Estimates, from a fitted model

Does anyone have the ML-estimated Young modulus of CaCu2P2 handy?
It's 120 gigapascals.